Estimates, from a fitted model

Columns: ML-estimated enthalpy of formation [eV/atom]; ML-estimated Youngs modulus [gigapascals]
I4/mmm Al2Ni = -0.47 145
Br2I2K2Sn = -1.30 17.0
Rb2CuF4 (rubidium copper fluoride) = -2.57 43.2
ClO4Tm3 = -3.76 123
SrMg2Zn3N4 (strontium magnesium zinc nitride) = -0.62 191
trirubidium phosphate (Rb3PO4) = -2.48 37.0
KB15 = -0.12 335
B3CGd7O13 = -3.29 138